Estimates, from a fitted model

Each compound, then its ML-estimated melting temperature [K]
BiSe0.5S0.5I is 800
GaLuZnS4 is 1500
AuSi2 is 1100
Nd6ClS4N3 is 1800
ZrF2 is 1400
CsBa3NiCl3Br6 is 1000
Ce3S5 is 2100
K2CuAgSe4 is 820
MgPbF4 is 1100
MgV3 is 1400
LaMn4Ga8 is 1300
BiRh3 is 1500
EuAl0.96P0.04 [P-1] is 1200
hexagonal La5B3 [P63/mcm] is 1300
NbNiGe is 1800
Er3Si5 is 1700
Na3N11 is 510
NaTe2 is 680
tetragonal CaNi [P4/nmm] is 1000
Ta2C0.9653N0.0197 is 3500
Na4Ge2PdS8 is 910
TaFe2Si is 2000
CsPF4 is 430
Mg2MnSi2O7 is 1700